Machine-learning estimates, not calculations

## C2/m Ni3Sn4(20-1) on Immm V3B4(110)
ML-estimated r2SCAN+rVV10 results
work of separation per unit area: 3.18 J/m2

## cubic AlAs(100) on top of orthorhombic Sr₃Sn₂O₇(100)
ML-estimated r2SCAN+rVV10 results
work of separation per unit area: 1.5 J/m2

## orthorhombic Al₄CO₄(110) on top of tetragonal MgF₂(100)
ML-estimated r2SCAN+rVV10 results
work of separation per unit area: 0.99 J/m2

## tetragonal Cu₂CdSiTe₄(001) on top of SnSe(010) (Cmcm)
ML-estimated r2SCAN+rVV10 results
work of separation per unit area: 0.48 J/m2